Estimated by a model fitted to DFT

* alpha-quartz silica, Li_i-F_i pair: ML-estimated HSE06 pair binding energy (F_i^{0} + Li_i^{+} → (F_i–Li_i)^{+}, energy cost of separating the pair) 0.21 eV
* monoclinic zirconia (P2_1/c, no. 14), Na_i-Li_i pair: ML-estimated HSE06 pair binding energy (E_F = E_v + E_g/2, energy cost of separating the pair) -0.01 eV
* monoclinic HfO2 (P21/c), Ag on Hf's site next to Al on Hf's site: estimated HSE06 pair binding energy (Ag_Hf^{0} + Al_Hf^{0} → (Ag_Hf–Al_Hf)^{0}, energy cost of separating the pair) 1.35 eV
* alpha-alumina, K_i-Li_Al pair: ML-predicted HSE06 pair binding energy (E_F = E_v + E_g/2, energy cost of separating the pair) 1.49 eV
* rutile GeO2 (P42/mnm), vacancy of O next to interstitial Na: ML-estimated HSE06 pair binding energy (Vac_O^{2+} + Na_i^{+} → (Vac_O–Na_i)^{3+}, energy cost of separating the pair) -0.53 eV
* silicon-I, Fe_i-Zn_Si pair: ML-HSE06 pair binding energy (neutral pair from neutral constituents, energy cost of separating the pair) 1.72 eV
* wurtzite GaN (P63mc), interstitial N next to interstitial Ni: ML-estimated HSE06 pair binding energy (neutral pair from neutral constituents, energy cost of separating the pair) 0.95 eV
* 4H-silicon carbide, niobium–vacancy pair moving on the silicon sublattice, neutral charge state: ML-predicted r2SCAN migration barrier 4.84 eV
* rock salt magnesium oxide, Li_i-I_O pair: surrogate HSE06 pair binding energy (I_O^{2+} + Li_i^{+} → (I_O–Li_i)^{3+}, energy cost of separating the pair) -0.49 eV
* wurtzite aluminum nitride (P6_3mc, no. 186), H_i-Mn_Al pair: ML-estimated HSE06 pair binding energy (neutral pair from neutral constituents, energy cost of separating the pair) 3.09 eV
* cubic boron nitride, Cu substitutional on B paired with a Ge substitutional on B: ML-predicted HSE06 pair binding energy (Cu_B^{2-} + Ge_B^{+} → (Cu_B–Ge_B)^{-}, energy cost of separating the pair) 1.39 eV
* wurtzite ZnO (P63mc), As on Zn's site next to C on O's site: ML-predicted HSE06 (remark: shallow levels aren't counted) (0/+) donor level below the conduction band 0.5 eV